Crystal  Space group  System  Method  Remark  Result
TlTm3V4O16  P-4m2  N on O's site  an ML model of the study of a defect (r2SCAN, against HSE06's band edges, with one trapped carrier's self-interaction removed)  further charges may be stable  energy of formation of the defect with the Fermi energy at the gap centre, in the growth limit that favours it 4.56 eV
orthorhombic Al₂SiO₅  No. 58  substitutional Mn on the Al site (Mn_Al), in the growth that favours it most  ML-r2SCAN with HSE06 band edges  further charges may be stable  defect formation energy E^f for a mid-gap Fermi level 0.14 eV
La3Mg2TaO9  P21/c  Hf on O's site, in the growth that favours it most  ML-r2SCAN+rVV10 with HSE06 band edges  further charges may be stable  defect formation energy E^f for a mid-gap Fermi level 1.69 eV
monoclinic W₂NI₉  No. 14  interstitial Cu atom (Cuᵢ)  an ML model of the study of a defect (r2SCAN+rVV10, against HSE06's band edges, with one trapped carrier's self-interaction removed)  further charges may be stable  energy of formation of the defect with the Fermi energy at the gap centre, in the growth limit that favours it -0.03 eV
BiSbSe3  R3m  interstitial Li  an ML model of the study of a defect (r2SCAN+rVV10, against HSE06's band edges)  further charges may be stable  energy of formation of the defect with the Fermi energy at the gap centre, in the growth limit that favours it 0.29 eV
orthorhombic CdErFrTe₃  No. 63  Er-site vacancy (V_Er), in the growth that favours it most  ML-r2SCAN+rVV10 with HSE06 band edges  further charges may be stable  defect formation energy E^f for a mid-gap Fermi level 0.79 eV
monoclinic InSbS  No. 12  substitutional O on the S site (O_S), in the growth that favours it most  ML-r2SCAN+rVV10 with HSE06 band edges  further charges may be stable  defect formation energy E^f for a mid-gap Fermi level 0.78 eV
CsY(SO4)2  P-3  interstitial Cs  an ML model of the study of a defect (r2SCAN, against HSE06's band edges, with one trapped carrier's self-interaction removed)  further charges may be stable  energy of formation of the defect with the Fermi energy at the gap centre, in the growth limit that favours it 1.17 eV
BeGeN2  I-42d  O on N's site  an ML model of the study of a defect (r2SCAN, against HSE06's band edges, with one trapped carrier's self-interaction removed)  further charges may be stable  energy of formation of the defect with the Fermi energy at the gap centre, in the growth limit that favours it 1.66 eV
K2PaBr6  P21/c  Se on Br's site, in the growth that favours it most  ML-r2SCAN+rVV10 with HSE06 band edges  further charges may be stable  defect formation energy E^f for a mid-gap Fermi level 0.86 eV
cubic Ca₃SrO₄  No. 221  interstitial Fe atom (Feᵢ)  an ML model of the study of a defect (r2SCAN, against HSE06's band edges)  further charges may be stable  energy of formation of the defect with the Fermi energy at the gap centre, in the growth limit that favours it 4.43 eV
monoclinic lanthanum borate  No. 11  substitutional N on the O site (N_O), in the growth that favours it most  ML-r2SCAN with HSE06 band edges  further charges may be stable  defect formation energy E^f for a mid-gap Fermi level 1.42 eV